Within ML-r²SCAN+rVV10 and HSE06, C8H16Ag2N8Pt (P-1) is found to have a static dielectric constant of 4.4.
(C6H10N2)Br2 (P-1) was studied in ML-r²SCAN, where its static dielectric constant equals 4.7.
PbCoSiO4 (P63) was studied in ML-PBEsol+U, where its static dielectric constant equals 13.
CsRb2VSe3S (Amm2) was studied in ML-r²SCAN and r²SCAN+rVV10, where its static dielectric constant equals 7.
Within ML-r²SCAN and r²SCAN+rVV10, ordered Cs0.5K0.5Br (P4/nmm) is found to have a static dielectric constant of 5.5.
Within ML-r²SCAN+U and HSE06, CaFeVO4 (P2_1/c) is found to have a static dielectric constant of 23.
LiTlSnSe2 (C2/m) was studied in ML-r²SCAN, where its static dielectric constant equals 35.
Within ML-r²SCAN and r²SCAN+rVV10, C6H8CuIN2 (P2_1/c) is found to have a static dielectric constant of 4.4.